Machine-learning estimates for known or invented materials.

Calculations on a-La₀.₄₆Hf₀.₃₃Zn₀.₁₆B₀.₀₅O₁.₅₈₅ with ML-r2SCAN+rVV10 (remark: a learned potential made the glass) yield a gravimetric density of 7.14 g/cc. With ML-r2SCAN+rVV10, we obtain for amorphous Y55Al45 oxide (remark: a learned potential made the glass) a gravimetric density of 4.36 g/cc. With ML-DFT-r2SCAN, we obtain for Fe₄₆Ni₃₇P₁₇ amorphous alloy (remark: a learned potential made the glass) a gravimetric density of 7.66 g/cc. Calculations on a-Si₀.₇₅Zr₀.₂₅OxNy (N/(N+O) = 0.17) with ML-r2SCAN+rVV10 (remark: a learned potential made the glass) yield a gravimetric density of 3.12 g/cc. Calculations on a-Pb₀.₆₉Al₀.₃₁O₁.₁₅₅ with ML-r2SCAN+rVV10 (remark: a learned potential made the glass) yield a gravimetric density of 7.08 g/cc. With ML-r2SCAN+rVV10, we obtain for amorphous As17Sb43Se40 (remark: a learned potential made the glass) a gravimetric density of 5.38 g/cc. Calculations on Co₈₇Lu₁₃ amorphous alloy with ML-DFT-r2SCAN (remark: a learned potential made the glass) yield a gravimetric density of 9.70 g/cc. Calculations on a-Al₀.₃₅Zr₀.₃₄La₀.₃₁O₁.₆₇ with ML-r2SCAN+rVV10 (remark: a learned potential made the glass) yield a gravimetric density of 5.10 g/cc. Calculations on a-Ba₀.₅₁Al₀.₂₉Ta₀.₁₆Ti₀.₀₄O₁.₄₂₅ with ML-r2SCAN+rVV10 (remark: a learned potential made the glass) yield a gravimetric density of 5.26 g/cc. Calculations on amorphous Ni90Ge10 oxide with ML-r2SCAN+rVV10 (remark: a learned potential made the glass) yield a gravimetric density of 5.56 g/cc. With ML-r2SCAN+rVV10, we obtain for a-Sn₀.₅₆Ti₀.₄₄O₂ (remark: a learned potential made the glass) a gravimetric density of 5.51 g/cc. With ML-r2SCAN+rVV10, we obtain for a-As₂₃Sb₆Te₇₁ (remark: a learned potential made the glass) a gravimetric density of 5.59 g/cc.